Properties predicted by machine learning for possibly hypothetical materials (not calculations).

With ML-r2SCAN shifted to the HSE06 gap, we obtain for monoclinic PdB12Si2 (C2/c, monoclinic) an efficiency of an ideal solar cell 0.5 μm thick by direct absorption of 17.7 %.
With ML-r2SCAN shifted to the HSE06 gap + SOC, we obtain for NbCuO2 (R-3m) an efficiency of an ideal solar cell 0.5 μm thick by direct absorption of 17.7 %.
With ML-r2SCAN shifted to the HSE06 gap, we obtain for monoclinic AuBi(PO4)2 (C2/m, monoclinic) an efficiency of an ideal solar cell 0.5 μm thick by direct absorption of 2.3 %.
With ML-r2SCAN shifted to the HSE06 gap + SOC, we obtain for Mg28HgCd2ZnO32 (I4/mmm) an efficiency of an ideal solar cell 0.5 μm thick by direct absorption of 0.0 %.
With ML-r2SCAN+rVV10 shifted to the HSE06 gap, we obtain for orthorhombic K2RbScBi2 (Ibam, orthorhombic) an efficiency of an ideal solar cell 0.5 μm thick by direct absorption of 25.2 %.
With ML-r2SCAN shifted to the HSE06 gap, we obtain for triclinic AgCd2NiF8 (P-1, triclinic) an efficiency of an ideal solar cell 0.5 μm thick by direct absorption of 6.8 %.
Calculations on rhombohedral RaMg2(PO4)2 (R-3, rhombohedral) with ML-r2SCAN shifted to the HSE06 gap yield an efficiency of an ideal solar cell 0.5 μm thick by direct absorption of 0.0 %.
With ML-r2SCAN shifted to the HSE06 gap, we obtain for rhombohedral Ba2CaC6O6N6 (R-3, rhombohedral) an efficiency of an ideal solar cell 0.5 μm thick by direct absorption of 0.0 %.
With ML-r2SCAN shifted to the HSE06 gap, we obtain for K2SeOF4 (Cmcm) an efficiency of an ideal solar cell 0.5 μm thick by direct absorption of 0.0 %.
Calculations on GaSb3O6 (P21) with ML-r2SCAN+rVV10 shifted to the HSE06 gap yield an efficiency of an ideal solar cell 0.5 μm thick by direct absorption of 0.3 %.
Calculations on CaMgOS (Cmcm) with ML-r2SCAN shifted to the HSE06 gap yield an efficiency of an ideal solar cell 0.5 μm thick by direct absorption of 0.0 %.
With ML-r2SCAN+U+rVV10 shifted to the HSE06 gap, we obtain for CsTl2PbCl5 (I4/mcm) an efficiency of an ideal solar cell 0.5 μm thick by direct absorption of 0.1 %.
With ML-r2SCAN+rVV10 shifted to the HSE06 gap, we obtain for KOsOCl4 (C2/m) an efficiency of an ideal solar cell 0.5 μm thick by direct absorption of 24.5 %.
With ML-r2SCAN+rVV10 shifted to the HSE06 gap, we obtain for LiFBrI (Cm) an efficiency of an ideal solar cell 0.5 μm thick by direct absorption of 5.8 %.
With ML-r2SCAN+U shifted to the HSE06 gap, we obtain for tetragonal Ba3FeAsO7 (I4mm, tetragonal) an efficiency of an ideal solar cell 0.5 μm thick by direct absorption of 3.2 %.
With ML-r2SCAN+rVV10 shifted to the HSE06 gap, we obtain for monoclinic Pr2SnS5 (P2_1/c, monoclinic) an efficiency of an ideal solar cell 0.5 μm thick by direct absorption of 14.9 %.